Estimated by a model fitted to DFT

Compound	Theory	Remark	Interface separation energy [J/m2]
MoO2(10-1) (P2_1/c)/RbSmS2(10-14) (R-3m)	ML-predicted r2SCAN+rVV10	this method failed a lab check: work of separation	0.61
P-31c Ti6O(0001) on Pm-3m HoHg(111)	ML-predicted r2SCAN+rVV10	-	3.09
LiOH(001) (P4/nmm)/Ga2O3(0001) (R-3c)	ML-predicted r2SCAN+rVV10	-	0.8
GeAsSe(001) (Pnna)/ScN(100) (Fm-3m)	ML-predicted r2SCAN+rVV10	-	0.46
P4/mmm FePt(100) on I41/a CaWO4(112)	ML-predicted r2SCAN+rVV10	this method failed a lab check: work of separation	1.01
YSi(010) (Cmcm)/IrO2(100) (P4_2/mnm)	ML-predicted r2SCAN+rVV10	-	4.97
LaRh(001) (Cmcm)/Sr2SnS4(010) (Ama2)	ML-predicted r2SCAN+rVV10	this method failed a lab check: work of separation	1.69
I4/mmm NbGa3(112) on P63/m Nb3Te4(10-10)	ML-predicted r2SCAN+rVV10	-	1.54
Pnma NiSi(011) on Pnma IrGe(001)	ML-predicted r2SCAN+rVV10	-	2.82
ScRh3(111) (Pm-3m)/Rh2P(110) (Fm-3m)	ML-predicted r2SCAN+rVV10	-	3.66
Fm-3m MnS(100) on R-3m Sb2Te2Se(0001)	ML-predicted r2SCAN+rVV10	-	0.39
BaAgP(10-10) (P6_3/mmc)/NaF(100) (Fm-3m)	ML-predicted r2SCAN+rVV10	-	0.26